Machine-learning estimates, not calculations

ML-HSE06 predicts that a complex of a Fe atom occupying a Ga site and a Ti atom occupying a Ga site in zinc-blende GaAs [F-43m] (remark: shallow levels aren't counted) has a 0/-1 level, VBM-referenced of 0.94 eV. surrogate HSE06 predicts that the Li_Hf-Ti_Hf complex in polar orthorhombic HfO2 (remark: shallow levels aren't counted) has a transition level for -1/-3 relative to the VBM of 1.7 eV.